# Learned estimates of DFT results for possibly hypothetical materials

| compound | method | remark | ΔVth [V] |
|---|---|---|---|
| a-SiO2/(Ca,P)Ox/a-HfO2 (Ca:P = 75:25 in the interlayer) | ML-r2SCAN | a learned potential made the glass; this method failed a lab check; the HfO2 is largely crystalline | -0.708 |
| a-SiO2/(B,Ga)Ox/a-HfO2 (B:Ga = 75:25 in the interlayer) | ML-r2SCAN | a learned potential made the glass; this method failed a lab check; the HfO2 is largely crystalline | -0.067 |
| amorphous SiO2/HfO2 with an oxide layer of 50% B and 50% Eu | ML-r2SCAN | a learned potential made the glass; this method failed a lab check; the HfO2 is largely crystalline | -0.340 |
| a-SiO2/(La,Mo)Ox/a-HfO2 (La:Mo = 50:50 in the interlayer) | ML-r2SCAN | a learned potential made the glass; this method failed a lab check; the HfO2 is largely crystalline | -0.442 |
| a-SiO2/(Ba,In)Ox/a-HfO2 (Ba:In = 75:25 in the interlayer) | ML-r2SCAN | a learned potential made the glass; this method failed a lab check; the HfO2 is largely crystalline | -1.149 |
| a-SiO2/(P,Sc)Ox/a-HfO2 (P:Sc = 75:25 in the interlayer) | ML-r2SCAN | a learned potential made the glass; this method failed a lab check; the HfO2 is largely crystalline | -0.395 |
| amorphous SiO2/HfO2 with an oxide layer of 75% Bi and 25% Nb | ML-r2SCAN | a learned potential made the glass; this method failed a lab check; the HfO2 is largely crystalline | -0.576 |
| a-SiO2/(Li,Sr)Ox/a-HfO2 (Li:Sr = 50:50 in the interlayer) | ML-r2SCAN | a learned potential made the glass; this method failed a lab check; the HfO2 is largely crystalline | -1.048 |